# Properties predicted by machine learning

Crystal; Space group; Theory; Result
Ta5As4; I4/m; ML-r²SCAN; single-crystal elastic constant C66 101.4 GPa
WZrBaO6; P312; ML-r²SCAN; T_D 325 K